Within ML-r²SCAN+rVV10 shifted to the HSE06 gap, Rb₂TeBr₂Cl₄ (I4/m, #87) is found to have an optical constant n at 589 nm of 2.20.
VBiTlO₅ (P1̄, #2) was studied in ML-r²SCAN shifted to the HSE06 gap, where its optical constant n at 589 nm equals 2.39.
W₂SrBaO₈ (I4̄m2, #119) was studied in ML-r²SCAN shifted to the HSE06 gap, where its optical constant n at 589 nm equals 1.81.
Within ML-r²SCAN shifted to the HSE06 gap, SnTiSr₃O₂F₉ (P3̄m1, #164) is found to have an optical constant n at 589 nm of 1.63.
Within ML-r²SCAN shifted to the HSE06 gap, CuBiAgSbS₄ (Pmn2₁, #31) is found to have an optical constant n at 589 nm of 3.99.
Within ML-r²SCAN+rVV10 shifted to the HSE06 gap, C11H8Br2 (P4122) is found to have an optical constant n at 589 nm of 1.94.
Within ML-r²SCAN+rVV10 shifted to the HSE06 gap, P₁₃H₁₈O₂ (P1̄, #2) is found to have an optical constant n at 589 nm of 2.01.
Within ML-r²SCAN+rVV10 shifted to the HSE06 gap, C2H3NiO2 (P21/m) is found to have an optical constant n at 589 nm of 1.72.